Compound	Method	Remark	Young's modulus [GPa]
amorphous Si57Ta43 oxide	ML-r²SCAN+rVV10	a learned potential made the glass	72
amorphous silicon lanthanum boron oxynitride (Si0.88La0.09B0.03O0.667N0.849)	ML-r²SCAN+rVV10	a learned potential made the glass	151
amorphous Y51Ta49 oxide	ML-r²SCAN+rVV10	a learned potential made the glass	107
amorphous P58Ge18Se24	ML-r²SCAN+rVV10	a learned potential made the glass	32